Estimated by a model fitted to DFT

surrogate r2SCAN+rVV10 gives the Hf₂Ge(112)/Cr₃C(010) interface an interfacial work of separation of 5.2 J/m^2.
surrogate r2SCAN+rVV10 gives P213 RhSi(100) on C2/m TaSb2(10-1) an interfacial work of separation of 1.3 J/m^2.
surrogate r2SCAN+rVV10 predicts that the Ga(100)/Ta₂N(0001) interface has an interfacial work of separation of 3.7 J/m^2.
surrogate r2SCAN+rVV10 gives the fcc Co(100)/AgAlTe₂(110) interface (remark: this method failed a lab check: work of separation) an interfacial work of separation of 1.6 J/m^2.
surrogate r2SCAN+rVV10 gives the ScPt₃(111)/PtAl(100) interface an interfacial work of separation of 3.4 J/m^2.
surrogate r2SCAN+rVV10 predicts that the LaRh₂(100)/SrCu₂O₂(101) interface (remark: this method failed a lab check: work of separation) has an interfacial work of separation of 2 J/m^2.
surrogate r2SCAN+rVV10 gives the LaPd₃(110)/TiB₂(101̄2) interface an interfacial work of separation of 3.5 J/m^2.
surrogate r2SCAN+rVV10 predicts that the tetragonal YSi₂(001)/LaCuO₃(112̄0) interface has an interfacial work of separation of 3.7 J/m^2.
surrogate r2SCAN+rVV10 gives the Pd₂Si(0001)/Ni(111) interface an interfacial work of separation of 3.8 J/m^2.
surrogate r2SCAN+rVV10 predicts that C2/c GdNbO4(010) on R-3c Al2O3(11-23) has an interfacial work of separation of 1.4 J/m^2.
surrogate r2SCAN+rVV10 gives the TiAl(001)/Pt₃Ge₂(100) interface an interfacial work of separation of 4.5 J/m^2.
surrogate r2SCAN+rVV10 predicts that the TiIr₃(110)/LuPd(110) interface has an interfacial work of separation of 4.4 J/m^2.
surrogate r2SCAN+rVV10 gives the MoP(101̄1)/BaMgF₄(010) interface (remark: this method failed a lab check: work of separation) an interfacial work of separation of 0.8 J/m^2.
surrogate r2SCAN+rVV10 predicts that the Pd₃Sn(100)/WS₂(0001) interface (remark: this method failed a lab check: work of separation) has an interfacial work of separation of 1.4 J/m^2.
surrogate r2SCAN+rVV10 predicts that the ZrB₂(101̄1)/AgAlSe₂(101) interface (remark: this method failed a lab check: work of separation) has an interfacial work of separation of 1.5 J/m^2.
surrogate r2SCAN+rVV10 predicts that the ZrB₁₂(100)/Ta₂C(0001) interface has an interfacial work of separation of 4.9 J/m^2.
surrogate r2SCAN+rVV10 gives the LuPd(111)/Pt₂Ge(101̄0) interface an interfacial work of separation of 4 J/m^2.
surrogate r2SCAN+rVV10 predicts that the SrHg(110)/V(100) interface has an interfacial work of separation of 1.9 J/m^2.
surrogate r2SCAN+rVV10 predicts that Cmcm Y3Ge4(001) on Pm-3n Nb3Ge(100) has an interfacial work of separation of 2.9 J/m^2.
surrogate r2SCAN+rVV10 predicts that the TmMg(100)/Nb₃Se₄(101̄0) interface has an interfacial work of separation of 2.2 J/m^2.
surrogate r2SCAN+rVV10 predicts that Fm-3m SrCl2(111) on Fm-3m Na2O(111) has an interfacial work of separation of 0.2 J/m^2.
surrogate r2SCAN+rVV10 predicts that the Ho₂O₂Se(011̄1)/GaP(110) interface has an interfacial work of separation of 0.7 J/m^2.
surrogate r2SCAN+rVV10 gives the TbAs(100)/CoGa(110) interface an interfacial work of separation of 1.7 J/m^2.
surrogate r2SCAN+rVV10 predicts that Fm-3m Al(100) on P312 SrGeTeO6(11-22) (remark: this method failed a lab check: work of separation) has an interfacial work of separation of 1.9 J/m^2.
surrogate r2SCAN+rVV10 predicts that Pmc21 AlInN2(010) [wurtzite (10-10)] on P-3m1 BaMg2P2(10-11) has an interfacial work of separation of 1.2 J/m^2.
surrogate r2SCAN+rVV10 gives the Cd(0001)/Ti-terminated Ti₅Si₃(101̄1) interface (remark: this method has passed no lab check, and failed one on pairs that react) an interfacial work of separation of 2.1 J/m^2.
surrogate r2SCAN+rVV10 predicts that the WB₂(101̄2)/HoMg(110) interface has an interfacial work of separation of 3.2 J/m^2.
surrogate r2SCAN+rVV10 gives the ZnSiAs₂(100)/Cu₂ZnSnSe₄(100) interface an interfacial work of separation of 1.5 J/m^2.
surrogate r2SCAN+rVV10 gives the RuO₂(100)/CoGa(111) interface an interfacial work of separation of 2.8 J/m^2.
surrogate r2SCAN+rVV10 gives the Co₂MnSi(211)/TiIr₃(100) interface an interfacial work of separation of 4.8 J/m^2.
surrogate r2SCAN+rVV10 gives Pm-3m PrCd(100) on Fm-3m ZrB12(111) an interfacial work of separation of 4 J/m^2.
surrogate r2SCAN+rVV10 gives the ZnSnF₆(011̄2)/HfSe₂(0001) interface an interfacial work of separation of 0.2 J/m^2.